Estimates, from a fitted model

For each compound: ML-estimated modulus of elasticity [GPa]; ML-estimated thermal conductivity [W/mK]; ML-estimated enthalpy of formation [eV/atom]; ML-estimated incompressibility [GPa]; ML-estimated rigidity modulus [GPa]
Sc0.6Yb1.4Si2O7 is 196, 3.93, -3.51, 157, 69
YH6Se2IO11 is 41.1, 1.06, -1.27, 32.4, 15.9
Cu0.96Pb0.04 is 130, 121, 0.01, 134, 47.1
Ti2.75Zr0.25Al1.1C1.8 is 283, 28.6, -0.82, 154, 119
Sr0.06Ca0.94HfO3 is 235, 3.40, -3.72, 165, 99
Tm3GaS6 is 87, 1.88, -1.97, 79, 32.9
Ti0.54Ta0.22V0.24C0.97S0.03 is 467, 17.7, -0.82, 264, 196
Sr2YTa0.3Nb0.7O6 is 189, 2.25, -3.43, 140, 75
WTiHfC3 is 480, 16.9, -0.76, 285, 202
W0.98Zr0.02 is 390, 108, -0.01, 308, 157
I3Lu2NaO13Si is 77, 1.03, -1.86, 63, 30.3
Ga2HfGeAs2O12 is 126, 3.78, -2.16, 103, 49.0
Pt8Fe5 (I-43m) is 223, 36.6, -0.24, 236, 84
SnBMo (Cmcm) is 251, 20.2, -0.22, 168, 100
PtO0.9Ga0.1Ge is 163, 4.05, -1.00, 181, 62
Ti0.05Nb0.95C is 476, 49.0, -0.73, 298, 203
WCuFeO is 187, 12.2, -0.57, 203, 71
TiZr7B10C is 399, 42.4, -0.99, 202, 171
Co16.2Sn6.8B6 is 200, 11.4, -0.18, 184, 76
P2Mo5Ge is 298, 13.6, -0.41, 244, 112
IrFe2B2 is 262, 13.7, -0.26, 260, 102
CoSeF is 80, 4.23, -1.20, 61, 31.4
Ge0.84Pb0.16 is 84, 3.69, 0.07, 67, 35.0
Ti0.84Zr0.16B2 is 555, 95, -1.07, 246, 252